Machine-learning estimates for possibly hypothetical materials (not first-principles results)

ML-HSE06 run on RbYGeS3 [P21/m], Sm on S's site (remark: further charges may be stable; 4f levels left out) finished: transition level ε(+1/0) measured from the VBM = 1.30 eV
ML-r²SCAN with HSE06 band edges run on aluminum nitride [P63mc], carbon-on-aluminum substitution (remark: further charges may be stable) finished: transition level ε(+1/0) measured from the VBM = 3.97 eV
ML-DD-RSH-CAM run on α-W2La2O9, hydrogen interstitial (remark: further charges may be stable) finished: transition level ε(+1/0) measured from the VBM = 4.42 eV
ML-HSE06 run on ordered Ge0.3125Si0.6875 [P1], fluorine-on-germanium substitution (remark: further charges may be stable) finished: transition level ε(+1/0) measured from the VBM = 0.41 eV
ML-r²SCAN with HSE06 band edges run on barium digermanate [Pbam], lanthanum-on-barium substitution (remark: further charges may be stable) finished: transition level ε(+1/0) measured from the VBM = 3.99 eV
ML-DD-RSH-CAM run on AlZn2CuS4 [I-42m], iron-on-zinc substitution (remark: further charges may be stable) finished: transition level ε(+1/0) measured from the VBM = 1.08 eV
ML-r²SCAN+rVV10 with HSE06 band edges run on chalcopyrite SnMgSb2, magnesium vacancy (remark: further charges may be stable) finished: transition level ε(+1/0) measured from the VBM = 0.19 eV
ML-r²SCAN with HSE06 band edges run on V2O5 [Cc], Mo on V's site (remark: further charges may be stable) finished: transition level ε(+1/0) measured from the VBM = 2.60 eV